Output of a DFT surrogate (not first-principles results):

compound; space group; system; theory; remark; result
Ge40As9Se51 glass; -; -; ML-r²SCAN with HSE06's shift; "a learned potential made the glass; this method failed a lab check"; estimated Tauc optical gap 1.1 eV
Y2Te2Se; R-3m; (0001) surface; ML-r²SCAN+D4; -; ionization potential (IP) 6.1 eV
SrCa5Se6; C2/m; -; ML-r2SCAN; without LO-TO splitting; maximum zone-center phonon frequency (no LO-TO splitting) 236 cm-1
BaCa4Rh2; Ima2; -; ML-r2SCAN; -; plasma energy 2.2 eV